Properties predicted by machine learning for materials that may not exist (not simulated directly).

glassy InGeSiSe (atomic ratio In:Ge:Si:Se = 9:23:12:56) was studied in ML-r²SCAN+rVV10 (remark: a learned potential made the glass), where its formation energy relative to the pure elements equals -0.3 eV/atom. Within ML-r²SCAN+rVV10 with HSE06 band edges, trirutile-type Bi2MgO6(101) deposited on rhombohedral SbI3(0001) is found to have a valence band offset (Bi2MgO6 relative to SbI3) of -1.2 eV. monoclinic Sr2Ag2Ga in C2/m was studied in ML-r2SCAN meta-GGA, where its ħω_p equals 2.8 eV. glassy Sc–Y–Si–O (22.4 at.% Sc, 8.9 at.% Y, 7.3 at.% Si and 61.5 at.% O) was studied in an ML model of a learned potential, where its density (d) equals 4.0 g/cc. Zn replacing Ca (Zn_{Ca}) in gittinsite (CaZrSi2O7) was studied in ML-DD-RSH-CAM (remark: further charges may be stable), where its (0/-1) CTL above the VBM equals 7.1 eV. an InP/In0.3125Al0.6875As0.75P0.25 heterostructure, (110) orientation, at the in-plane lattice constant of AlSb was studied in ML-HSE06+SOC (remark: this method failed a lab check), where its conduction band offset (In0.3125Al0.6875As0.75P0.25 relative to InP) equals 0.4 eV. Within ML-r2SCAN meta-GGA, the LaPt5/InGaAs2(001) interface is found to have an interfacial energy of 0.4 J/m^2. orthorhombic CuNi5 in Cmmm was studied in ML-r2SCAN meta-GGA (remark: without LO-TO splitting), where its highest-frequency Γ mode without LO–TO splitting equals 291 cm^-1. Within ML-r2SCAN meta-GGA, monoclinic BiZnF5 in C2/c is found to have an electronic part of the relative permittivity (ε_el) of 2.7. Within ML-GW (G₀W₀@r²SCAN), LaYMgO4 in P4122 is found to have a predicted band-gap energy of 6.0 eV. Within ML-r²SCAN+rVV10, glassy GeAsTe (atomic ratio Ge:As:Te = 34:43:23) (remark: a learned potential made the glass) is found to have a formation energy relative to the pure elements of 0.1 eV/atom. tetragonal MoPd5Au4 in P4/mmm was studied in ML-r²SCAN+rVV10, where its bulk elastic modulus equals 192 GPa. Within ML-r2SCAN meta-GGA, amorphous Fe78Co9Zr6Si7 (remark: a learned potential made the glass) is found to have a mass per unit volume of 7.5 g/cc. Within ML-r²SCAN+rVV10 with HSE06 band edges, Cmcm TiSi2(010) on P42/ncm AuI(001) (remark: this method failed a lab check) is found to have a Schottky barrier height for electrons of 1.2 eV. Within ML-r²SCAN+rVV10 with HSE06 band edges, a 3C-Ag(110)/zircon-type CaCrO4(100) stack (remark: this method failed a lab check) is found to have a Schottky barrier height for electrons of 0.3 eV. Within ML-HSE06 hybrid DFT, a monoclinic SiMnIn2O6(010) slab in P21/c (from the bulk band edges) is found to have an ionization potential (IP) of 6.3 eV.